Estimated by a model fitted to DFT

When interstitial Ag atoms [0] in Al2O3 (θ-phase) is calculated with ML-estimated HSE06, the migration energy is 0.19 eV.